crystal; theory; remark; work of separation W_sep [J/m2]
CuPd(110) on VB(101) (CrB structure); ML-r2SCAN+rVV10; this method failed a lab check; 3.87
Ca(001) on AlF3(01−12) (rhombohedral trifluoride structure); ML-r2SCAN+rVV10; this method failed a lab check; 1.27